Learned estimates of DFT results for possibly hypothetical materials (not first-principles results)

a-SiO2-SrO-TiO2 (30 mol% SrO and 8 mol% TiO2, balance SiO2) | ML-r2SCAN (remark: a learned potential made the glass) | E_form -3.08 eV per atom
a-La0.56Si0.29Ta0.15OxNy (N/(N+O) = 0.24) | ML-r2SCAN (remark: a learned potential made the glass) | E_form -2.90 eV per atom
amorphous As23S12Se65 | ML-r²SCAN+D3 (remark: a learned potential made the glass) | E_form 0.02 eV per atom
a-Ge0.87Sr0.07Ti0.06OxNy (N/(N+O) = 0.37) | ML-r2SCAN (remark: a learned potential made the glass) | E_form -1.58 eV per atom
amorphous Ta43Si32Y25 oxynitride with 40% N | ML-r2SCAN (remark: a learned potential made the glass) | E_form -2.33 eV per atom
amorphous Si96Y4 oxynitride with 12% N | ML-r2SCAN (remark: a learned potential made the glass) | E_form -2.67 eV per atom
a-As31Ge20Se14Te35 | ML-r²SCAN+D3 (remark: a learned potential made the glass) | E_form 0.05 eV per atom
a-As48Se52 | ML-r²SCAN+D3 (remark: a learned potential made the glass) | E_form 0.00 eV per atom
a-Si0.59La0.23Sc0.18OxNy (N/(N+O) = 0.27) | ML-r2SCAN (remark: a learned potential made the glass) | E_form -2.72 eV per atom
a-As21Ge19S13Se47 | ML-r²SCAN+D3 (remark: a learned potential made the glass) | E_form -0.12 eV per atom
a-Te0.49Mg0.44Ti0.07OxNy (N/(N+O) = 0.09) | ML-r2SCAN (remark: a learned potential made the glass) | E_form -2.01 eV per atom
a-Y2O3-SiO2-TiO2 (47.4 mol% SiO2 and 4.4 mol% TiO2, balance Y2O3) | ML-r2SCAN (remark: a learned potential made the glass) | E_form -3.47 eV per atom